README: all listed values are machine-learned estimates of what the stated method would give and should not be cited as calculations or measurements. Some random noise has been added.

Based on ML-HSE, the E_b for neutral pair from neutral constituents (> 0 is attractive) for an Ag-on-Ga substitution next to a Sb vacancy in GaSb-I is estimated at 1.3 eV.
Modelling Ag on Sn's site next to As on Sn's site in alpha-SnO (P4/nmm) with ML-HSE, one finds that the binding energy of the complex for neutral pair from neutral constituents (energy released on pairing) is 1.2 eV.
For a system consisting of the Sb_O–Hf_Ce pair in ceria (CeO2), the ML-HSE binding energy (neutral pair from neutral constituents, positive if bound) is 2.8 eV.
Within the ML-HSE approximation, the pair binding energy (neutral defects, isolated defects minus complex) for interstitial Mn next to interstitial O in 2H-WS2 (P63/mmc) takes the value about 2.0 eV.
Density functional theory with ML-HSE puts the pair binding energy (energy of the isolated neutral defects minus that of the neutral pair) for a complex of substitutional hydrogen on the S site and bismuth occupying one W site at nearest-neighbour separation in ML WS2 at 1.85 eV.
Result for Sb incorporated on the O sublattice next to Te incorporated on the O sublattice in zircon (ZrSiO4), ML-HSE level, E_b for neutral pair from neutral constituents (energy cost of separating the pair): 2.1 eV.
This section concerns Br on O's site next to Te on O's site in cubic Sc2O3 (Ia-3), whose binding energy for neutral pair from neutral constituents (energy released on pairing) in ML-HSE is -0.1 eV.
Evaluating the complex binding energy (neutral pair from neutral constituents, positive = bound) for Nb on Si's site next to Sb on Si's site in beta-Si3N4 (P63/m) with ML-HSE gives 1.1 eV.
Question: For a Nbᵢ-H_{O} pair in cubic In₂O₃, what is the binding energy (positive if they attract) (between neutral defects) in ML-HSE? Answer: 0.2 eV.
With exchange and correlation described by ML-HSE, the association energy (> 0 is attractive) for neutral pair from neutral constituents for a defect pair of a Fe interstitial and an O vacancy (Fe(i)–V(O)) in α-tin(II) oxide (P4/nmm, No. 129) is 0.4 eV.
